These calculated values have been blurred a little, so none is exact

Vacancy-mediated copper diffusion in TiN (Fm-3m) (rock-salt, on Ti's site, paired with a vacancy of Ti) was studied in approximate r2SCAN, where its migration barrier (in all three dimensions) equals 2.83 eV.

Within approximate HSE06, Cl migration by the interstitial mechanism in Y3Al5O12 (Ia-3d) (garnet, charge +1) is found to have a migration barrier (in all three dimensions) of 1.05 eV.

The +3 state of interstitial Mn atoms in rutile TiO2 (unpaired electrons: 4) was studied in approximate HSE06, where its energy barrier for diffusion (excluding formation) (along [0 0 1]) equals 0.45 eV.

Within approximate HSE06, mobile interstitial Au in charge state -1 in Y2O3 (bixbyite) is found to have a migration barrier (in all three dimensions) of 1.45 eV.

Diffusing Sb interstitials [+1] in GaAs (F-43m) (zinc-blende) was studied in approximate r2SCAN, where its activation energy for migration (in all three dimensions) equals 0.51 eV.

The +4 state of Ti on interstitial sites in monoclinic ZrO2 was studied in approximate r2SCAN, where its migration enthalpy (along [1 0 1]) equals 2.35 eV.

The -2 state of C interstitial in hafnon, HfSiO4 was studied in approximate r2SCAN, where its migration barrier (along [1 0 0]) equals 1.59 eV.

Within approximate r2SCAN, Zn atom at an interstitial site carrying total charge +2 in SiGe (ordered zinc-blende) is found to have a rate-limiting migration barrier (in all three dimensions) of 0.67 eV.

Within approximate r2SCAN, He migration by the interstitial mechanism in InP (F-43m) (zinc-blende, charge 0) is found to have a migration barrier (in all three dimensions) of 0.52 eV.

Silver migration by the vacancy mechanism in Mo (Im-3m) (bcc, on Mo's site, paired with a vacancy of Mo) was studied in approximate r2SCAN, where its diffusion barrier (in all three dimensions) equals 1.49 eV.

H migration by the interstitial mechanism in AlN (P63mc) (wurtzite, charge +1) was studied in approximate r2SCAN, where its migration enthalpy (within the (0 0 1) plane) equals 0.78 eV.

Within approximate r2SCAN, mobile interstitial Ta in the +5 charge state in BeO (wurtzite) (remark: r2SCAN's barrier changed by +0.32 eV from the smaller supercell to the larger, so it may not be converged in the cell's size; In r2SCAN another form that isn't compact lies up to 0.2 eV below the one that the barrier counts from) is found to have a migration barrier (within the (0 0 1) plane) of 2.71 eV.

Within approximate r2SCAN, interstitial Ti, q = +1 in AlAs (F-43m) (zinc-blende, unpaired electrons: 3) is found to have a kinetic barrier to long-range diffusion (in all three dimensions) of 1.93 eV.

Within approximate r2SCAN, the Zn_Co-V_Co pair in fluorite-type CoSi2 is found to have an energy barrier for diffusion (excluding formation) (in all three dimensions) of 2.77 eV.

Within approximate HSE06, interstitial K with charge +1 in Ge (Fd-3m) (diamond-cubic) is found to have a migration enthalpy (in all three dimensions) of 1.29 eV.

Within approximate r2SCAN, As_int [-1] in C (Fd-3m) (diamond-cubic) (remark: The program warned of excitonic_instability at the lowest form or on the highest hop, so an electronic state may not be the lowest; At the highest saddle the closed shell isn't the lowest electronic state; If the spin changes on the way, to 2 unpaired electrons, the barrier in r2SCAN could be as low as 7.31 eV; If the spin changes on the way, to 2 unpaired electrons, the barrier in HSE06 could be as low as 7.57 eV) is found to have a migration barrier (in all three dimensions) of 8.1 eV.

Within approximate HSE06, the Fe interstitial [+3] in LaAlO3 (rhombohedral, unpaired electrons: 3) is found to have a hopping barrier for long-range diffusion (along [1 2 -1]) of 2.17 eV.

Within approximate r2SCAN, mobile interstitial Hf with charge +3 in tetragonal SrTiO3 (unpaired electrons: 1) is found to have a long-range migration barrier (in all three dimensions) of 2.06 eV.

Mg_Ti–V_Ti pair in TiC (Fm-3m) (rock-salt) was studied in approximate r2SCAN (remark: The search reached its limit of time before it had tried every likely hop, so a lower path is likelier than usual; In r2SCAN the search met a form with two or more host atoms on other elements' sites, 3.7 eV under the path's top; The C atoms round a vacancy of Ti can bond to each other in many ways, of which a search meets only some), where its activation energy for migration (in all three dimensions) equals 6.22 eV.

Within approximate HSE06, mobile interstitial He in charge state 0 in MgO (Fm-3m) (rock-salt) is found to have a migration energy (in all three dimensions) of 0.95 eV.

Within approximate r2SCAN, interstitially diffusing F carrying total charge -1 in bixbyite Sc2O3 is found to have a migration barrier (in all three dimensions) of 1.74 eV.

The +3 state of diffusing Al interstitials in SiC (4H) was studied in approximate r2SCAN, where its migration barrier (within the (0 0 1) plane) equals 2.24 eV.

Within approximate r2SCAN, migration of interstitial Br in Al2O3 (R-3c) (corundum, charge -1) is found to have a diffusion barrier (in all three dimensions) of 1.66 eV.

The +2 state of interstitial Pd atoms in SnO2 (rutile) was studied in approximate HSE06, where its migration barrier (along [0 0 1]) equals 0.98 eV.